Approximate values from a learned model for possibly hypothetical materials:

Crystal & Theory & Remark & Schottky barrier Φ$_{n}$ [eV] \\
\hline
P63/mmc Ti3Al(0001) on C2/m Sc2Si2O7(110) & ML-r²SCAN+rVV10 with HSE06 band edges & this method failed a lab check & 1.17 \\
cubic Cu$_{3}$Au(100) on a tetragonal Ba$_{2}$SnO$_{4}$(001) substrate & ML-r²SCAN+rVV10 with HSE06 band edges & this method failed a lab check & 1.12 \\
oP$_{10}$-CrB$_{4}$(001) on a cubic AlAs(110) substrate & ML-r²SCAN+rVV10 with HSE06 band edges & this method failed a lab check & 0.78 \\
cubic Ir(111) on a cubic MgTe$_{2}$(100) substrate & ML-r²SCAN+rVV10 with HSE06 band edges & this method failed a lab check & 1.24 \\
fcc Au(111) on an α-Cr$_{2}$O$_{3}$(0001) substrate & ML-r²SCAN+rVV10 with HSE06 band edges & this method failed a lab check & 2.38 \\
cubic Cu$_{3}$Au(100) on a trirutile ZnSb$_{2}$O$_{6}$(100) substrate & ML-r²SCAN+rVV10 with HSE06 band edges & this method failed a lab check & -0.19 \\
bcc Ta(110) on a cubic BaS(100) substrate & ML-r²SCAN+rVV10 with HSE06 band edges & this method failed a lab check & 0.02 \\
fcc Al(111) on a monoclinic As$_{2}$S$_{3}$(010) substrate & ML-r²SCAN+rVV10 with HSE06 band edges & this method failed a lab check & 1.18 \\
Fd-3m SrPd2(100) on Fdd2 TiP2S6(100) & ML-r²SCAN+rVV10 with HSE06 band edges & this method failed a lab check & 0.43 \\
cubic HoTl(110) on an orthorhombic YF$_{3}$(010) substrate & ML-r²SCAN+rVV10 with HSE06 band edges & this method failed a lab check; 4f levels left out & 2.51 \\
orthorhombic CoB(001) on a tetragonal GeO$_{2}$(110) substrate & ML-r²SCAN+rVV10 with HSE06 band edges & this method failed a lab check & 0.48 \\
hexagonal Hf(0001) on a hexagonal MnTe(0001) substrate & ML-r²SCAN+rVV10 with HSE06 band edges & this method failed a lab check & 0.85 \\
hexagonal MnAs(10$\bar{1}$0) on a hexagonal WSe$_{2}$(0001) substrate & ML-r²SCAN+rVV10 with HSE06 band edges & this method failed a lab check & 0.97 \\
P4/mmm MnAl(101) on I4/mmm SnF4(001) & ML-r²SCAN+rVV10 with HSE06 band edges & this method failed a lab check & 0.06 \\
cubic TiRu(111) on a trigonal MgO$_{2}$H$_{2}$(0001) substrate & ML-r²SCAN+rVV10 with HSE06 band edges & this method failed a lab check & 1.66 \\
monoclinic HfTe$_{3}$(10$\bar{1}$) on a rhombohedral B$_{6}$As(0001) substrate, coincidence cell 2 & ML-r²SCAN+rVV10 with HSE06 band edges & this method failed a lab check & 1.09 \\